Surrogate-model predictions for known or invented materials (not calculations):

With ML-DFT (r2SCAN), we obtain for tetragonal Hf2N4Ti (001) (#121) (from the bulk band edges) a VBM depth below vacuum of 5.22 eV.

Calculations on orthorhombic CaGeNi2SSe (100) (#61) (from the bulk band edges) with ML-hybrid DFT (HSE06) yield a VBM depth below vacuum of 4.97 eV.